| Compound | Space group | Theory | B_0 [GPa] |
|---|---|---|---|
| Sn14Zr15Y5 | P-31m | ML-r2SCAN meta-GGA | 98 |
| Cd2Zn3Sr | P6/mmm | ML-r2SCAN meta-GGA | 56 |
| PdTl6Te2 | Fm-3m | ML-r²SCAN+rVV10 | 32.0 |
| NbPd3Ba4O12 | R-3m | ML-GGA-PBEsol | 122 |
| Au3Ni3Zn11Al11Hf15 | Pmmm | ML-r2SCAN meta-GGA | 131 |
| Th2Zr3Si4 | C2/m | ML-r2SCAN meta-GGA | 118 |
| Pt18Zr3Ca2O4 | P-6 | ML-r2SCAN meta-GGA | 202 |
| Zr2ScSbC16 | P21 | ML-r²SCAN+rVV10 | 81 |